Crystal & Space group & Case & Theory & Work function [eV] \\
\hline
Mg$_8$Mn(11$\bar{1}$) & P2$_1$/c & - & ML-r2SCAN & 3.69 \\
Ni3Co4Ge & I4/mmm & (101) surface & ML-r2SCAN & 4.55 \\